compound	space group	case	method	remark	result
NbMnAu2	P4/mmm	(102) facet	ML-RPBE	-	ΔE_ads(N2) at the RPBE level -1.01 eV
HgCo2Sb2O7	R32	(01-12) facet, from the bulk band edges	ML-HSE	-	IP 6.73 eV
a-(Ta2O5)0.802(TiO2)0.198	-	-	ML-r2SCAN+rVV10	a learned potential made the glass	mass per unit volume 7.19 g/cc
Pb(111) on a TaB(111) (CrB type) substrate	-	-	ML-r2SCAN+rVV10	this method failed a lab check	ideal work of separation (W_sep) 1.82 J/m²